Estimates for ideal, clean interfaces

P-3m1 Ti2O(0001) on a P63/mmc Co(0001) substrate | ML-estimated r²SCAN+rVV10 | work of separation W_sep 5.46 J/m²
P21/c MoO2(100) on an I-42d CuBSe2(110) substrate | ML-estimated r²SCAN+rVV10 (remark: this method failed a lab check: work of separation) | work of separation W_sep 1 J/m²
Be(0001) on top of Sn-terminated Zr2SnC(0001) (211 MAX type) | ML-estimated r²SCAN+rVV10 (remark: this method has passed no lab check, and failed one on pairs that react) | work of separation W_sep 1.8 J/m²
Pm-3m TiRu(111) on Fm-3m LuS(100) | ML-estimated r²SCAN+rVV10 | work of separation W_sep 2.91 J/m²
I4/mmm WSi2(110) on an I41md NbP(101) substrate | ML-estimated r²SCAN+rVV10 | work of separation W_sep 3.29 J/m²
Pm-3m TiRu(111) on a Fm-3m HfN(100) substrate | ML-estimated r²SCAN+rVV10 | work of separation W_sep 3.29 J/m²
Fd-3m LaNi2(111) on a Fm-3m Li2S(111) substrate | ML-estimated r²SCAN+rVV10 (remark: this method failed a lab check: work of separation) | work of separation W_sep 0.76 J/m²
P-62m Pt2Ge(10-10) on P4/mbm Ta3B2(100) | ML-estimated r²SCAN+rVV10 | work of separation W_sep 4.36 J/m²